Machine-learning estimates, not calculations

Compound  Theory  Remark  Work of separation W_sep [J m⁻²]
Pm-3m Pd3Sn(110) on I-42d CaGeN2(001)  ML-r2SCAN+rVV10  this method failed a lab check: work of separation  2.16
Be(0001)/AlN(11−20)  ML-r2SCAN+rVV10  this method failed its lab check  1.76
hexagonal NbN(10-10)/tetragonal Pd4Se(110)  ML-r2SCAN+rVV10  -  2.23
WC-type MoP(10-10)/bcc Nb(110)  ML-r2SCAN+rVV10  -  4.6